Surrogate-model predictions

P63/mmc Mo2GaC(10-12) on P63/mmc Er(0001) was studied in estimated r2SCAN+rVV10, where its work of separation (WoS) equals 3.71 J/m2.
Within estimated r2SCAN+rVV10, a cubic YSe(100)/hexagonal PtSb(10-11) junction is found to have a work of separation (WoS) of 1.98 J/m2.
Fm-3m Pt(110) on Pnma Sb2S3(101) was studied in estimated r2SCAN+rVV10 (remark: this method failed a lab check: work of separation), where its work of separation (WoS) equals 2.17 J/m2.
Within estimated r2SCAN+rVV10, a fcc Pd(110)/perovskite LaRhO3(001) junction (remark: this method failed a lab check: work of separation) is found to have a work of separation (WoS) of 2.18 J/m2.
Within estimated r2SCAN+rVV10, a tetragonal Ba2CaWO6(110)/cubic PbSe(100) junction is found to have a work of separation (WoS) of 1.02 J/m2.
Within estimated r2SCAN+rVV10, an orthorhombic K2PtS2(011)/trigonal BaSb2O6(11-20) junction is found to have a work of separation (WoS) of 0.65 J/m2.
a trigonal Tm2O2S(0001)/zircon-type YVO4(100) junction was studied in estimated r2SCAN+rVV10, where its work of separation (WoS) equals 0.94 J/m2.
Im-3m Na(110) on P4132 Ta3Al2C(100) was studied in estimated r2SCAN+rVV10, where its work of separation (WoS) equals 1.51 J/m2.